Values estimated by a neural network (not calculations).

rhombohedral Ga(OH)₃ in #148, (101̄1) facet
functional: ML-DFT-r2SCAN
ionization potential: 7.05 eV

tetragonal GaSnSe₄ in #121, (102) facet
functional: ML-r²SCAN+rVV10
surface energy: 0.25 J/m^2

cubic Al₈Sb₇N in #216, (311) facet
functional: an ML model of the study of adsorption in HSE06 (starting from r²SCAN's structures)
fluorine adsorption energy calculated with the HSE06 hybrid functional: -1.66 eV

orthorhombic Rb₂Pu₂Cl₇ in #65
functional: ML-DFT-HSE06
estimated electronic band gap: 0.00 eV

amorphous Ge93C7 oxide
functional: ML-DFT-r2SCAN
remark: a learned potential made the glass
DC dielectric constant: 5.48

triclinic Cs₆TlGaSb₄ in #2, (010) facet, from the bulk band edges
functional: ML-r²SCAN+rVV10
ionization potential: 2.33 eV

hexagonal GaS in #194
functional: ML-r²SCAN+rVV10
remark: without LO-TO splitting
highest Γ-point phonon frequency: 373 1/cm

Y₀.₅Bi₀.₅ScO₃–Sr₀.₅Pb₀.₅HfO₃ heterointerface on a (001) KTaO₃ substrate
functional: an ML model of a dielectric-dependent hybrid + spin-orbit coupling
remark: this method failed a lab check
conduction band step from Y₀.₅Bi₀.₅ScO₃ to Sr₀.₅Pb₀.₅HfO₃: -0.54 eV